Ge25Si36S39 glass by ML-r2SCAN+rVV10 (remark: a learned potential made the glass) → Young modulus 47.9 GPa
Si0.59Al0.23Zr0.18O1.747N0.092 glass by ML-r2SCAN+rVV10 (remark: a learned potential made the glass) → Young modulus 88 GPa
(ZnO)0.397(SiO2)0.321(Al2O3)0.141(In2O3)0.141 glass by ML-r2SCAN+rVV10 (remark: a learned potential made the glass) → Young modulus 96 GPa
(SiO2)0.71(ZrO2)0.2(TiO2)0.09 glass by ML-r2SCAN+rVV10 (remark: a learned potential made the glass) → Young modulus 68 GPa
Ta26Ge8Se66 glass by ML-r2SCAN+rVV10 (remark: a learned potential made the glass) → Young modulus 32.6 GPa
Ge0.83Hf0.17O1.53N0.313 glass by ML-r2SCAN+rVV10 (remark: a learned potential made the glass) → Young modulus 78 GPa
amorphous W74Zr14Al12 oxide by ML-r2SCAN+rVV10 (remark: a learned potential made the glass) → Young modulus 42.6 GPa
Ge31Te30Se39 glass by ML-r2SCAN+rVV10 (remark: a learned potential made the glass) → Young modulus 18.2 GPa
(ZnO)0.785(In2O3)0.105(WO3)0.11 glass by ML-r2SCAN+rVV10 (remark: a learned potential made the glass) → Young modulus 90 GPa
amorphous Al72Mg28 oxide by ML-r2SCAN+rVV10 (remark: a learned potential made the glass) → Young modulus 142 GPa
amorphous As63Ga29Sn8 oxide by ML-r2SCAN+rVV10 (remark: a learned potential made the glass) → Young modulus 56 GPa
Ba3C71O5H21 glass (2.259 g/cm3) by ML-r2SCAN+rVV10 (remark: a learned potential made the glass) → Young modulus 208 GPa